{"compound": "Re3Se4F", "space_group": "Aea2", "system": "(011) surface", "method": "ML-r2SCAN+rVV10", "VBM depth below vacuum [eV]": 5.72}
{"compound": "Ba2Y4PH3O10", "space_group": "P1, triclinic", "system": "Ba vacancy (V_Ba) diffusion, ion charge: 2, path: the easiest", "method": "ML-HSE06 on a learned potential's paths", "diffusion barrier [eV]": 1.54}
{"compound": "PdCu3 on an O-terminated diamond(100) substrate", "method": "ML-r2SCAN with HSE06 band edges", "remark": "this method failed a lab check", "Schottky barrier to the conduction band [eV]": 3.15}
{"compound": "C30H24CoF8O10", "space_group": "P-1", "method": "ML-DFT-HSE06", "predicted Eg [eV]": 3.64}